Learned estimates of DFT results for known or invented materials:

crystal & symmetry & theory & max. plasma freq. [eV] \\
\hline
PdNi3LaB & P6/mmm & ML-r²SCAN & 4.8 \\
Cu3Fe3ZrY & Pmm2 & ML-r²SCAN & 3.3 \\
RuNi2Ge & P4/mmm & ML-r²SCAN & 4.5 \\
LaY2Ni4Al2 & C2/m & ML-r²SCAN & 4.1 \\
MgRh3Cu2 & P4/mmm & ML-r²SCAN & 5.9 \\
Ga2AgSr & R-3m & ML-r²SCAN & 5.5 \\
PtRh3Y4 & R-3m & ML-r²SCAN & 5.2 \\
Ti2MnSe5 & Cmcm & ML-r2SCAN+rVV10 & 1.4 \\
Fe8Zn3Nb2Ti6Mg5 & P3m1 & ML-r²SCAN & 2.2 \\
RhRuSi2 & Cm & ML-r²SCAN & 4.9 \\
In4Fe4Y3 & Cm & ML-r²SCAN & 2.9 \\
Ta3Nb3Rh2 & Pmm2 & ML-r²SCAN & 4.0 \\
Ir2Re3Mg3Ca8O24 & C2/m & ML-r²SCAN & 0.7 \\
UMnCo6Ni6Ge & Amm2 & ML-r²SCAN & 3.0 \\
BaRhAgGa & Pmmm & ML-r²SCAN & 4.7 \\
ScMn4Ru5 & P4/mmm & ML-r²SCAN & 5.0 \\
Pt5Ta5V2 & C2/m & ML-r²SCAN & 3.4 \\
Ni3TaAs2 & Pnma & ML-r²SCAN & 2.6 \\
PdAu3Zn6 & P21/m & ML-r²SCAN & 7.5 \\
PbBaCa & I4/mmm & ML-r2SCAN+rVV10 & 0.6 \\
ZnSc3P2 & Pnma & ML-r²SCAN & 2.8 \\
Al2Sb2Te5 & P-3m1 & ML-r²SCAN & 1.6 \\
Sc4Sb2TeSe & P2/m & ML-r²SCAN & 4.0 \\
Ir3Co8AlMn4 & Pmc2_1 & ML-r²SCAN & 3.4 \\
RhZn17Lu & Cmmm & ML-r²SCAN & 5.4 \\
Al3Si2Pd15Pt23 & R3m & ML-r²SCAN & 4.2 \\
TaBa2 & Pnma & ML-r²SCAN & 1.9 \\
Al2V2Ta & P4/mbm & ML-r²SCAN & 3.8 \\
Pt5Ru3 & Cmmm & ML-r²SCAN & 6.2 \\
InAu3Ge & Pmmn & ML-r²SCAN & 6.3 \\
Al2Rh4AgY & P-3m1 & ML-r²SCAN & 4.4 \\
GaBa2Sb2 & Cmc2_1 & ML-r2SCAN+rVV10 & 2.9 \\